ML-DFT (r2SCAN) predicts that a ScNb gate on a-Al₂O₃ (remark: a learned potential made the glass) has a unrelaxed work of separation of 4.03 J/m².